Estimates for ideal, clean interfaces

{"formula": "cubic YPd₃(100) on a tetragonal YB₄(100) substrate", "xc": "estimated r2SCAN+rVV10", "work of separation per unit area [J/m²]": 2.95}
{"formula": "orthorhombic AlGaN₂(010) [wurtzite (10-10)] on an orthorhombic Ca₂Sn(100) substrate", "xc": "estimated r2SCAN+rVV10", "work of separation per unit area [J/m²]": 1.7}